MgCd3Te4 in No. 38, H_i center, in the growth that favours it most
functional: ML-r²SCAN+rVV10 with HSE06 band edges
remark: further charges may be stable
midgap formation energy: 2.01 eV

MgZn3O4 in No. 31, Al_Zn center, in the growth that favours it most
functional: ML-r²SCAN with HSE06 band edges
remark: further charges may be stable
midgap formation energy: -1.00 eV

MgZnSe2 in P-4m2, F on Se's site, in the growth that favours it most
functional: ML-r²SCAN+rVV10 with HSE06 band edges
remark: further charges may be stable
midgap formation energy: 1.24 eV

Mn2ScO5 in No. 55, N_O center, in the growth that favours it most
functional: ML-r²SCAN with HSE06 band edges
remark: further charges may be stable
midgap formation energy: 3.04 eV

InGaAg2Te2S2 in No. 82, Eu_In center, in the growth that favours it most
functional: ML-r²SCAN+rVV10 with HSE06 band edges
remark: further charges may be stable
midgap formation energy: 1.40 eV

Ba2LaInS5 in No. 36, Va_S center, in the growth that favours it most
functional: ML-r²SCAN+rVV10 with HSE06 band edges
remark: further charges may be stable
midgap formation energy: 0.98 eV

MgBeO2 in No. 31, Cr_Mg center, in the growth that favours it most
functional: ML-r²SCAN+rVV10 with HSE06 band edges
remark: further charges may be stable
midgap formation energy: 0.56 eV

Cd4Te3Se in No. 160, Sb_Se center, in the growth that favours it most
functional: ML-r²SCAN+rVV10 with HSE06 band edges
remark: further charges may be stable
midgap formation energy: 0.74 eV

MgHgSi2P4 in No. 82, La_Hg center, in the growth that favours it most
functional: ML-r²SCAN+rVV10 with HSE06 band edges
remark: further charges may be stable
midgap formation energy: 1.97 eV

Ba2SrO3 in No. 15, Ag_i center
functional: an ML model of the study of a defect (r²SCAN, against HSE06's band edges)
remark: further charges may be stable
mid-gap defect formation energy in the most favourable chemical-potential limit: 3.39 eV

Cs2Te3 in Cmc21, Sn on Te's site, in the growth that favours it most
functional: ML-r²SCAN+rVV10 with HSE06 band edges
remark: further charges may be stable
midgap formation energy: 0.87 eV

Mg2HgCdS4 in I-42m, Sm on Hg's site, in the growth that favours it most
functional: ML-r²SCAN with HSE06 band edges
remark: further charges may be stable
midgap formation energy: 0.92 eV